## TaGe9 in C2/m, neutral Ge vacancy, Ge-rich
ML-r2SCAN results
formation energy: 1.5 eV

## Al2FePd2F16 in R-3
ML-r2SCAN+U results
bulk modulus: 42 GPa

## CaGeSe3(20-25) slab in #148
ML-r2SCAN+rVV10 results
ionization energy: 5.7 eV

## Rb3TlLa2Se6 in #12
ML-HSE06 results
estimated band gap: 1.4 eV